Within ML-DFT (r2SCAN), F and Nb on each other's sites in InNbF8 (P-1) (charge: 0) is found to have an energy required to interchange two atoms on nearby lattice sites of 7.60 eV. Within ML-DFT (r2SCAN), the a-SiO$_{2}$/a-HfO$_{2}$ interface with Ho–Li oxide interlayer (cation ratio 50:50) (remark: a learned potential made the glass; this method failed a lab check; the HfO2 is largely crystalline) is found to have a shift in threshold voltage of -0.662 V. Mg3La on amorphous Al2O3 was studied in ML-DFT (r2SCAN) (remark: a learned potential made the glass), where its work of separation with slabs frozen at the interface geometry equals 2.00 J m⁻². Within ML-DFT (r2SCAN), Pd$_{2}$CuO$_{5}$ (C2/c, #15) is found to have an incompressibility of 190 GPa. Sr4Y4Cu6Mo (R-3m) was studied in ML-DFT (r2SCAN), where its formation energy from the elements equals 0.01 eV/atom. A dilute Ba impurity in fcc cobalt metal was studied in ML-DFT (r2SCAN), where its enthalpy of dissolution of the solute from its elemental form equals 5.82 eV. InAlAs (In fraction 0.5625)/In$_{0.3125}$Al$_{0.25}$Ga$_{0.4375}$As on Al$_{0.9375}$Ga$_{0.0625}$Sb(001) was studied in ML-HSE06 + SOC (remark: this method failed a lab check), where its conduction band offset E$_{c}$(In$_{0.3125}$Al$_{0.25}$Ga$_{0.4375}$As) − E$_{c}$(In$_{0.5625}$Al$_{0.4375}$As) equals -0.16 eV. UKS$_{3}$I (P2$_{1}$/m, #11) was studied in ML-r2SCAN+rVV10, where its hole effective mass equals 3.19 m0. tetragonal titanium trialuminide (001) on top of mullite-type Bi$_{2}$Al$_{4}$O$_{9}$(100) was studied in ML-r2SCAN+rVV10 (remark: this method failed a lab check), where its work of separation (WoS) equals 1.45 J m⁻². Within ML-DFT (r2SCAN), a neutral Se vacancy in Cu6SnWSe8 (F-43m) (Se-rich) is found to have a ΔE$_{f}$ of 2.21 eV. Au$_{4}$Tb$_{2}$Sn (P2/m, #10) was studied in ML-r2SCAN+rVV10 (remark: 4f levels left out), where its estimated band gap equals 0.00 eV. Within ML-r2SCAN+rVV10 with HSE06 band edges, W on Nb's site in Rb2AgNbS4 (Fddd) (remark: further charges may be stable) is found to have a (0/+) CTL above the VBM of 1.84 eV. Y$_{12}$Ge$_{5}$Si (Immm, #71) was studied in ML-DFT (r2SCAN), where its estimated band gap equals 0.00 eV. Within ML-hybrid DFT (HSE06), silver-site iridium (Ir$_\text{Ag}$) in ordered AgGa$_{0.5}$Al$_{0.5}$S$_{2}$ (I$\bar{4}$, #82) (remark: further charges may be stable) is found to have a (0/+) CTL above the VBM of 1.03 eV. Within ML-DFT (r2SCAN), Ba7Sn(CoO3)6 (P42) is found to have an effective mass of electrons of 20.9 m0. Hf$_{5}$Hg$_{3}$As$_{3}$IrRu$_{2}$ (I$\bar{4}$, #82) was studied in ML-DFT (r2SCAN), where its shear elastic modulus equals 52 GPa.